# Output of a DFT surrogate for real and hypothetical materials

[ML-r2SCAN+rVV10] orthorhombic GeSe2(010) surface in Ibam: surface energy σ = 0.11 J m-2